compound  space group  system  method  remark  result
ScTi2Y5 (103) surface  I4/mmm  -  ML-r2SCAN  -  WF 3.17 eV
orthorhombic Ti9Se2(010) grown on TiSi2(001) (Fddd)  -  -  ML-r2SCAN+rVV10  this method failed a lab check  interface separation energy 2.64 J m-2
LiHgGaF6  P-31c  -  ML-HSE06  -  ion-clamped dielectric constant 2.37
Ge3SiO8  P3_221  arsenic at an interstitial site  an ML model of the study of a defect (r2SCAN, against HSE06's band edges, with one trapped carrier's self-interaction removed)  further charges may be stable  ΔE_f of the defect at midgap under optimal growth conditions for its formation 3.01 eV
Li2InGaS4  I-4  -  ML-r2SCAN  -  predicted bandgap energy 3.11 eV
Ba2AmTiO6  P4/mmm  Ba and Am on each other's sites, charge: 0  ML-r2SCAN  -  energy required to interchange two atoms on nearby lattice sites 3.96 eV
In(101)–zabuyelite-structured Li2CO3(001) interface  -  -  ML-r2SCAN+rVV10  this method failed a lab check  work of interfacial separation per unit area 0.29 J m-2
amorphous B50Y27La23 oxide  -  -  ML-r2SCAN with HSE06's shift  a learned potential made the glass; this method failed a lab check  predicted optical gap E_opt from Tauc extrapolation 6.23 eV
YSc2N3  P-3m1  titanium on the scandium site  ML-r2SCAN with HSE06 band edges  further charges may be stable  ε(+1/0) − E_v 0.90 eV
PbHf0.25Sn0.75O3/LaLuO3 on AgNbO3(001)  -  -  an ML model of a dielectric-dependent hybrid + spin-orbit coupling  this method failed a lab check  ΔE_v (PbHf0.25Sn0.75O3 relative to LaLuO3) -0.01 eV
α-CdP2(100) on chalcopyrite AgAlTe2(101), fit 2  -  -  ML-r2SCAN+rVV10 with HSE06 band edges  -  ΔE_v (CdP2 relative to AgAlTe2) 0.08 eV
ScRe4Rh  P6/mmm  (21-32) surface  ML-r2SCAN  -  WF 4.26 eV
tetragonal CsAuCl3(001) on fluorite CaF2(111)  -  -  ML-r2SCAN+rVV10 with HSE06 band edges  -  ΔE_v (CsAuCl3 relative to CaF2) 4.11 eV
In0.5Ga0.5As0.5P0.5/Si0.3125Ge0.6875 on GaAs(110)  -  -  ML-HSE06 + spin-orbit coupling  this method failed a lab check  ΔE_c (Si0.3125Ge0.6875 relative to In0.5Ga0.5As0.5P0.5) -0.01 eV
SiO2(001) (I-42d) on antifluorite Li2O(111)  -  -  ML-r2SCAN+rVV10 with HSE06 band edges  -  ΔE_v (SiO2 relative to Li2O) -2.79 eV
GdB2O4F (101) surface  Fdd2  from the bulk band edges  ML-r2SCAN  -  E_vac − E_VBM 7.57 eV